These calculated values have been blurred a little, so none is exact.

In this work, the VBO (SiGe$_{3}$ relative to Hf$_{0.7}$Ga$_{0.3}$O$_{1.85}$) for SiGe$_{3}$ covered by a-Hf$_{0.7}$Ga$_{0.3}$O$_{1.85}$ (remark: a learned potential made the glass; this method failed its lab check) at the approximate r²SCAN with hybrid band edges level is 2.95 eV.
The approximate r²SCAN+rVV10 with HSE06 band edges functional places the VBO (MoS$_{2}$ relative to HfSSe) for a HfSSe/MoS$_{2}$ van der Waals heterostructure (remark: this method failed a lab check: barrier for holes) at about 0.67 eV.
This section concerns sulfur incorporated on the nitrogen sublattice in cubic BN (remark: at or just beyond a band edge in HSE06), whose (-/+) level's depth below the conduction band minimum in approximate PBE0 is about 0.24 eV.
We consider a lithium–boron defect pair (Li$_{i}$–B$_{Ge}$) in diamond-cubic Ge (Fd-3m), for which the approximate hybrid DFT (HSE06) association energy for neutral defects (positive means attraction) is about 1.10 eV.
Approximate r²SCAN (VASP, relaxed, k points: 4) E$_{seg}$ (bulk → site) for B for Si in plane 2 (site 1, with 4 Si as neighbours) at a contact of amorphous Zr0.50Si0.50 on Si, sample 3: -0.5 eV.
Note that the approximate HSE06 + spin-orbit coupling VBO (Mg$_{0.375}$Zn$_{0.625}$O relative to ZnO) for the interface of Zn$_{0.625}$Mg$_{0.375}$O with ZnO on GaN(0001) (remark: this method failed a lab check: barrier for holes) is -0.20 eV.
The approximate DFT (r2SCAN) functional places the migration barrier for 3D percolation for silver interstitial migration in ordered zinc-blende In$_{0.5}$Ga$_{0.5}$As (q=+1) at 0.2 eV.
This section concerns the interface of AlP$_{0.875}$As$_{0.125}$ with GaP on AlP(110), whose VBO (AlAs$_{0.125}$P$_{0.875}$ relative to GaP) in approximate HSE06 + spin-orbit coupling is about -0.29 eV.
With the approximate hybrid DFT (HSE06) functional, the metastable (+/2+) level relative to the valence band maximum for a nitrogen–nitrogen defect pair (N$_{O}$–N$_{O}$) in rutile GeO$_{2}$ works out to about 1.36 eV.
Evaluating the average segregation energy per defect for a Σ7(123) grain boundary in Mo with a vacancy at the compressed site (2× supercell) with approximate DFT (r2SCAN) gives about -1.61 eV.
Modelling a Sb(01-12) contact to 1L-BiOI with approximate r²SCAN+rVV10, one finds that the energy per unit area to separate the interface into unrelaxed slabs is about 0.35 J m-2.
For the upper-bound estimate of the (1 -1 0) in-plane migration energy barrier for La migration by the vacancy mechanism in GeO2 (P42/mnm, rutile, on Ge's site, paired with a vacancy of Ge, charge -5), the approximate DFT (r2SCAN) value is 3.09 eV.
